At the ML-DFT (r2SCAN) level, Ca₂InSbN (P4/mmm, tetragonal) shows an interband ε_2 averaged over 800–2500 nm of 7.